# Output of a DFT surrogate for real and hypothetical materials (not simulated directly)

- WY$_2$C$_2$ (space group P4$_2$/mnm, #136): ML-r²SCAN elastic constant C$_{12}$ 81 GPa